Formula; Space group; Case; Theory; Remark; Result
monoclinic Ag₃RbSe₂; C2/m, #12; -; ML-r2SCAN+rVV10; -; K_0 36.7 GPa
Pd(111) contact to monolayer ZrS₃; -; -; ML-r2SCAN+rVV10 with HSE06 band edges; this method failed a lab check; Schottky barrier to the conduction band 0.43 eV
Sm2Fe15Co2; Cm; (010) surface; ML-DFT (r2SCAN); -; specific surface energy 2.04 J/m²
rhombohedral Sc₂GeTe₃Se; R3m, #160; Scᵢ; an ML model of the study of a defect (r2SCAN+rVV10, against HSE06's band edges); further charges may be stable; defect formation energy (DFE) with E_F at the center of the band gap, under defect-favoring growth conditions 2.21 eV
VO(SbO4); P4/n; V vacancy; ML-r2SCAN+rVV10 with HSE06 band edges; further charges may be stable; transition level ε(0/-) measured from the VBM 1.87 eV
RuB2 on ZnSe(001); -; -; ML-DFT (r2SCAN); -; interfacial energy per unit area (γ_int) 1.82 J/m²
amorphous Au76Si18Ti6 oxide; -; -; an ML model of a learned potential; -; volumetric mass density 4.54 g/cc
orthorhombic TaPd₈Sb₂; Immm, #71; -; ML-DFT (r2SCAN); -; predicted energy gap 0.00 eV
Ti3C2; P4/mbm; (310) surface; ML-DFT (PBEsol); -; work function φ 3.75 eV
olivine-type lithium zinc bromide(210) slab; -; -; ML-DFT (r2SCAN); -; IP 7.24 eV
tetragonal Tl₃Nb₃Np₂S₁₁O₁₀; P4₁2₁2, #92; -; ML-hybrid DFT (HSE06); -; predicted energy gap 2.06 eV
CuScS2; P63mc; (21-30) surface, from the bulk band edges; ML-DFT (r2SCAN); -; IP 5.14 eV